Estimated by a model fitted to DFT

CuAu-I ordered In0.5Ga0.5As, S_As–Ti_In pair, alloy in an ordered configuration | surrogate hybrid DFT (HSE06) | binding energy of the complex for E_F at the VBM (positive = bound) -0.48 eV
TiN, vacancy-mediated manganese diffusion on the nitrogen sublattice | surrogate DFT (r2SCAN) | migration barrier 4.24 eV
ZnTe, vacancy-mediated silicon diffusion on the tellurium sublattice, q = 0 | estimated DFT (r2SCAN) | migration barrier 1.62 eV
CaF2 (Fm-3m), Hf migration by the interstitial mechanism, fluorite-type, charge +2 | estimated DFT (r2SCAN) | migration barrier 2.25 eV
cuprite Cu2O, C_O–V_Cu pair | ML-estimated hybrid DFT (HSE06) | binding energy of the complex for C_O[0] + V_Cu[0] -> (C_O–V_Cu)[0] (positive = bound) 1.24 eV
alpha-quartz GeO2 (P3121, #152), As_O–Ti_Ge pair | ML-hybrid DFT (HSE06) (remark: shallow levels aren't counted) | E(3+/4+) - E_VBM 0.55 eV
zinc-blende InP (F-43m), Be on In's site next to interstitial O | ML-predicted hybrid DFT (HSE06) | binding energy of the complex for E_F at the CBM (positive = bound) 0.41 eV
SnO (P4/nmm, #129), K_i migration, tetragonal, q = +1 | ML-predicted DFT (r2SCAN) | migration barrier 0.57 eV
C (Fd-3m), O migration by the interstitial mechanism, diamond-cubic, charge -2 | surrogate DFT (r2SCAN) | migration barrier 2.37 eV
4H-SiC (P63mc), Ti on C's site next to interstitial F | surrogate hybrid DFT (HSE06) (remark: shallow levels aren't counted) | E(-/0) - E_VBM 1.58 eV
GaN, Ca_Ga–Ti_Ga pair | ML-hybrid DFT (HSE06) (remark: shallow levels aren't counted) | E(0/+) - E_VBM 0.13 eV
LaAlO3 (R-3c, #167), Ta_i migration, rhombohedral, q = +5 | ML-DFT (r2SCAN) | migration barrier 3.81 eV
hexagonal La2O3 (P-3m1, #164), Ta_La–C_i pair | estimated hybrid DFT (HSE06) (remark: shallow levels aren't counted) | E(2+/4+) - E_VBM 2.75 eV
monoclinic HfO2, B_Hf–Ba_Hf pair | ML-hybrid DFT (HSE06) | binding energy of the complex for B_Hf[-] + Ba_Hf[2-] -> (B_Hf–Ba_Hf)[3-] (positive = bound) 0.98 eV
ZnSe, Fe_i migration, q = +3 | estimated DFT (r2SCAN) | migration barrier 0.76 eV
h-BN (P63/mmc), C on N's site next to Zn on B's site | ML-estimated hybrid DFT (HSE06) | binding energy of the complex for E_F at the VBM (positive = bound) 1.86 eV
theta-Al2O3, Cd_Al–Ti_Al pair | ML-estimated hybrid DFT (HSE06) (remark: shallow levels aren't counted) | E(2-/-) - E_VBM 6.28 eV
rutile SnO2, S_O–Cu_i pair | surrogate hybrid DFT (HSE06) | binding energy of the complex for S_O[6+] + Cu_i[2+] -> (S_O–Cu_i)[8+] (positive = bound) -2.87 eV
In2O3 (Ia-3, #206), Mo_i migration, bixbyite, q = +3 | ML-predicted hybrid DFT (HSE06) | migration barrier 1.78 eV
Ge, C_Ge–Cl_i pair | ML-predicted hybrid DFT (HSE06) (remark: shallow levels aren't counted) | E(0/+) - E_VBM 0.59 eV
SrTiO3 (I4/mcm, #140), F_i migration, tetragonal, q = +1 | ML-predicted hybrid DFT (HSE06) | migration barrier 2.23 eV
ordered Hf0.5Zr0.5O2 (Pc, #7), Zn_Hf–Li_i pair, alloy in an ordered configuration | ML-estimated hybrid DFT (HSE06) (remark: shallow levels aren't counted) | E(-/0) - E_VBM 0.95 eV
HfSiO4 (I41/amd), As on Hf's site next to interstitial Cu | surrogate hybrid DFT (HSE06) | binding energy of the complex for As_Hf[-] + Cu_i[+] -> (As_Hf–Cu_i)[0] (positive = bound) 1.63 eV
molybdenite (MoS2) (P63/mmc, #194), Be_Mo–Ga_S pair | estimated hybrid DFT (HSE06) | binding energy of the complex for Be_Mo[0] + Ga_S[+] -> (Be_Mo–Ga_S)[+] (positive = bound) 2.2 eV
InGaZnO4 (P2/m, #10), Be_Zn–V_In pair, alloy in an ordered configuration | ML-estimated hybrid DFT (HSE06) (remark: shallow levels aren't counted) | E(3-/2-) - E_VBM 1.6 eV
2H-WSe2 (P63/mmc, #194), Sr_W–Co_i pair | ML-hybrid DFT (HSE06) | binding energy of the complex for Sr_W[2-] + Co_i[+] -> (Sr_W–Co_i)[-] (positive = bound) 1.06 eV
Si, interstitial sodium neighboring interstitial vanadium | ML-estimated hybrid DFT (HSE06) (remark: shallow levels aren't counted) | E_CBM - E(0/+) 0.22 eV
monoclinic ZrO2, Cu_i–O_i pair | ML-hybrid DFT (HSE06) (remark: shallow levels aren't counted) | E(0/2+) - E_VBM 1.95 eV
GaSb, Ge_Ga–N_i pair | estimated hybrid DFT (HSE06) | binding energy of the complex for Ge_Ga[+] + N_i[-] -> (Ge_Ga–N_i)[0] (positive = bound) 0.5 eV
β-Si3N4, Mg_Si–Zr_Si pair | ML-predicted hybrid DFT (HSE06) (remark: shallow levels aren't counted) | E(2-/-) - E_VBM 1.52 eV
wurtzite BeO, I_O–V_O pair | surrogate hybrid DFT (HSE06) | binding energy of the complex for E_F at the CBM (positive = bound) 1.69 eV
BAs (F-43m, #216), Hf_i migration, zinc-blende, q = +4 | surrogate DFT (r2SCAN) | migration barrier 2.9 eV